Hg0.4375Zn0.0625Cd0.5Te/In0.875Ga0.125As0.4375P0.5625 interface (substrate: InP(001)) by ML-HSE06+SOC (remark: this method failed a lab check) => hole barrier from the first layer into the second 0.78 eV
hexagonal Ti3Y3Zr2 (space group P6_3/mcm, #193), (10-10)-oriented surface by ML-r2SCAN meta-GGA => work function 3.22 eV
tetragonal PdZn3Zr4 (space group P4/mmm, #123) by ML-r2SCAN meta-GGA => energy of formation -0.38 eV per atom
tetragonal LaO2Zn (space group P4mm, #99), (110)-oriented surface by ML-r2SCAN meta-GGA => work function 2.57 eV
orthorhombic Cl2FeRb (space group Pmm2, #25) by ML-r²SCAN and r²SCAN+rVV10 => electronic permittivity 3.32
Ag0.5K0.5TaO3/PbHf0.5Zr0.5O3 interface (substrate: LSAT(001)) by an ML model of a dielectric-dependent hybrid+SOC (remark: this method failed a lab check) => electron barrier from the first layer into the second 0.19 eV
amorphous niobium tantalum silicon oxide (Nb0.62Ta0.31Si0.07O2.465) by ML-r2SCAN meta-GGA (remark: a learned potential made the glass) => static dielectric constant 19.9
TaNi3 on Si(001), with segregated Y by ML-r²SCAN with HSE06 band edges (remark: this method failed a lab check) => electron barrier 0.39 eV